# Neural-network predictions (not first-principles results)

At the ML-r²SCAN+rVV10 level, GaSr₂Te₃ [Immm] shows an AU of 1.26.

According to ML-r²SCAN+U, TiMnO₄ [Cmmm] has an AU of 1.81.

According to ML-r2SCAN meta-GGA, Ga₃RhMg₄ [P4/mmm] has an AU of 3.8.

According to ML-r2SCAN meta-GGA, Ga₂AlTa₄Cu [P4/mmm] has an AU of 3.9.

At the ML-r2SCAN meta-GGA level, Ba₃BO₃Br₃ [P1̄] shows an AU of 1.08.

At the ML-r2SCAN meta-GGA level, Al₃PdCu₂ [R3̄m] shows an AU of 0.99.

According to ML-r²SCAN+U, NiV₂Mn₂Te₉O₂₄ [Ima2] has an AU of 0.43.

According to ML-r2SCAN meta-GGA, Li2ScGa [F-43m] has an AU of 1.65.

According to ML-r2SCAN meta-GGA, NiGa5 [R-3] has an AU of 0.275.

At the ML-r2SCAN meta-GGA level, In₃Nb₁₀Mg₂C₅ [P6₃/mmc] shows an AU of 0.081.

According to ML-r2SCAN meta-GGA, AlNi₂Te [R3̄m] has an AU of 4.2.

At the ML-r2SCAN meta-GGA level, ZrMn2Ni9 [P4/mmm] shows an AU of 0.69.

At the ML-r²SCAN+rVV10 level, Cd₂YKS₄ [R3m] shows an AU of 0.87.

According to ML-r2SCAN meta-GGA, Sr7TaGePb2N6 [R3m] has an AU of 0.41.

According to ML-r2SCAN meta-GGA, VRh9Cu2 [R-3m] has an AU of 0.49.

According to ML-r2SCAN meta-GGA, Ti₂₈Mg₄C₇N [Pm3̄m] has an AU of 0.240.

At the ML-r2SCAN meta-GGA level, BiScSr₂O₆ [R3̄] shows an AU of 0.201.

At the ML-r²SCAN+rVV10 level, C₁₀H₉Cl₂NO₃ [P1̄] shows an AU of 4.8.

At the ML-r2SCAN meta-GGA level, IrNi₁₁Fe₂Zn₁₂ [P2/m] shows an AU of 2.48.

According to ML-r2SCAN meta-GGA, TaNb₂B₆ [P6/mmm] has an AU of 0.275.

According to ML-r2SCAN meta-GGA, MoNb₄Te₄ [I4/m] has an AU of 1.39.

According to ML-r2SCAN meta-GGA, GaSb₂ [P2₁/c] has an AU of 0.58.

According to ML-r2SCAN meta-GGA, PtRh₂AlSc₄ [R3̄m] has an AU of 0.37.

At the ML-r2SCAN meta-GGA level, Ag2HfSiO5 [P4/nmm] shows an AU of 2.59.